Machine-learning estimates, not calculations

Q: What does surrogate HSE06 give for a Co interstitial next to a Cr atom at an interstitial site in ferroelectric orthorhombic HfO2 (remark: shallow levels aren't counted)?
A: The thermodynamic +2/+1 level above the valence band is 3.49 eV.